Predictions of a model fitted to DFT for materials that may not exist:

crystal	symmetry	case	theory	remark	result
Pb₃Ca₃SeS₅	No. 187	-	ML-r2SCAN and r2SCAN+rVV10	-	static dielectric constant 45.3
hexagonal Pd₂Ge(10-11)/proustite Ag₃AsS₃(11-20) interface	-	-	ML-r2SCAN+rVV10	this method failed a lab check	work of separation 1.35 J/m²
rhombohedral GaF₃	-	-	ML-r2SCAN	-	estimated band gap 6.19 eV
Nb(110) on an YB₂(10−11) substrate	-	-	ML-r2SCAN+rVV10	this method failed a lab check	work of separation 3.38 J/m²
BaSi₂Ge₁₆B₆	No. 160	-	ML-r2SCAN	-	electronic permittivity 14.5
monolayer MoSSe (Se side down) on Pb(111)	-	-	ML-r2SCAN+rVV10	-	unrelaxed work of separation 0.42 J/m²
RhCo₇Al₄	No. 166	(12-38) facet	ML-r2SCAN	-	work function 4.56 eV
BaZnOSe	P63mc	-	ML-r2SCAN+rVV10	-	mean lattice thermal conductivity with one isotope of each element at 300 K by the Boltzmann equation in r2SCAN 3.9 W/(m K)